Learned estimates of DFT results for known or invented materials:

ML-r²SCAN+rVV10 run on SiO2-P2O5-SrO-HfO2 glass (23.5 mol% SrO, 18.8 mol% HfO2 and 17.6 mol% P2O5, balance SiO2) (remark: a learned potential made the glass) finished: formation energy per atom = -3.04 eV per atom
ML-r²SCAN+rVV10 run on tetragonal SrLaRh in P4/nmm finished: ω_p = 2.36 eV
ML-r²SCAN run on Zr5TiZn4 in P4/mmm finished: estimated VBM–CBM gap = 0.00 eV
ML-r²SCAN run on crystalline IrRu gate on amorphous HfO2 (remark: a learned potential made the glass; this method failed a lab check) finished: metal gate effective work function = 4.79 eV
ML-HSE06 run on high carnegieite (NaAlSiO4), O_Na (remark: further charges may be stable) finished: ε(0/-) − E_v = 2.14 eV
ML-HSE06+SOC run on Si1−xGex (x = 0.90625)–Si1−xGex (x = 0.03125) heterointerface, pseudomorphic on GaAs(001) (remark: this method failed a lab check) finished: electron barrier from the first layer into the second layer = -0.70 eV
ML-r²SCAN+rVV10 with HSE06 band edges run on Pm-3m Ca3SnO(110) on R-3m KPrS2(0001), fit 3 (remark: 4f levels left out) finished: hole barrier from the film into the substrate = 3.44 eV
ML-r²SCAN+U run on KCrB2O5(OH) in C2/m finished: estimated VBM–CBM gap = 0.83 eV
ML-r²SCAN run on (100) monoclinic As2TeS2 surface in Cc finished: γ_surf = 0.11 J/m2
ML-r²SCAN run on rhombohedral RaGa2Bi2O7 in R32 finished: modulus of rigidity = 17.2 GPa
ML-r²SCAN+rVV10 run on rhombohedral DyMg2Cr3S8 in R-3m finished: incompressibility = 84 GPa
ML-r²SCAN+rVV10 with HSE06 band edges run on cubic LaPd3(111)/cubic BeSe(100) contact (remark: this method failed a lab check) finished: n-type barrier height = 1.83 eV
ML-r²SCAN+rVV10 run on CaO/TiO2-doped SiO2 glass (13 mol% CaO and 9 mol% TiO2) (remark: a learned potential made the glass) finished: density ρ = 2.46 g/cc
ML-r²SCAN+rVV10 run on Si0.89Ca0.11O1.17N0.48 glass (remark: a learned potential made the glass) finished: density ρ = 2.60 g/cc
ML-r²SCAN with hybrid band edges run on Ge channel with an amorphous Ta0.6Ge0.4O2.3 dielectric (remark: a learned potential made the glass; this method failed a lab check) finished: CBO (insulator relative to the semiconductor) = 1.84 eV
ML-r²SCAN with HSE06 band edges run on orthorhombic BiCuPdSe3 in P2_12_12_1, O_Bi (remark: further charges may be stable) finished: ε(0/-) − E_v = 0.39 eV